Estimates for ideal, clean interfaces

surrogate r²SCAN+rVV10 run on NiGe(101) on InN(11-20) (remark: this method failed a lab check: work of separation) finished: separation work = 2 J m-2
surrogate r²SCAN+rVV10 run on Cmce BaSiN2(010) on R-3m SrCeN2(10-14) finished: separation work = 0.6 J m-2
surrogate r²SCAN+rVV10 run on HfN(100) on MgGeAs2(100) (remark: this method failed a lab check: work of separation) finished: separation work = 1.9 J m-2
surrogate r²SCAN+rVV10 run on NdZn(100) on TbHg(110) finished: separation work = 2.5 J m-2
surrogate r²SCAN+rVV10 run on Pnnm Pd2B(101) on P6/mmm ThNi2(10-11) finished: separation work = 3.3 J m-2
surrogate r²SCAN+rVV10 run on Rh2P(100) on NbGa3(101) finished: separation work = 4.3 J m-2
surrogate r²SCAN+rVV10 run on Pm-3m LaPd3(100) on Cmcm DyCl3(001) (remark: this method failed a lab check: work of separation) finished: separation work = 1 J m-2
surrogate r²SCAN+rVV10 run on V3B4(110) on hexagonal BN(0001) (remark: this method failed a lab check: work of separation) finished: separation work = 0.8 J m-2
surrogate r²SCAN+rVV10 run on interface between Ca(001) and Al-terminated LiAlO2(101) (γ-LiAlO2 type) (remark: this method failed a lab check: a work of adhesion's change between two substrates) finished: ideal work of separation (W_sep) = 1.9 J m-2
surrogate r²SCAN+rVV10 run on WC(10-10) on Co2MnSi(111) finished: separation work = 4.8 J m-2
surrogate r²SCAN+rVV10 run on cubic HfO2(110) on PbF2(110) finished: separation work = 1.2 J m-2
surrogate r²SCAN+rVV10 run on MoP2(010) on RuAl2(101) (remark: this method failed a lab check: work of separation) finished: separation work = 2.2 J m-2
surrogate r²SCAN+rVV10 run on RhTe(10-10) on PtSi(101) finished: separation work = 1.2 J m-2
surrogate r²SCAN+rVV10 run on BaNbO3(100) on ZnIn2Te4(100) (remark: this method failed a lab check: work of separation) finished: separation work = 0.9 J m-2
surrogate r²SCAN+rVV10 run on InS(100) on AlAs(110) finished: separation work = 1 J m-2
surrogate r²SCAN+rVV10 run on Fm-3m Ag(111) on I-42m Ag2BaGeS4(110) (remark: this method failed a lab check: work of separation) finished: separation work = 1 J m-2